Estimates for ideal, clean interfaces

According to surrogate r²SCAN+rVV10, hexagonal LiPd(10-11) covered by cubic Ir(111) has a work of separation per unit area of 3.62 J m⁻².

At the surrogate r²SCAN+rVV10 level, post-perovskite CaPtO3(110) covered by fluorite-type PtIn2(110) (remark: this method failed a lab check: work of separation) shows a work of separation per unit area of 2.36 J m⁻².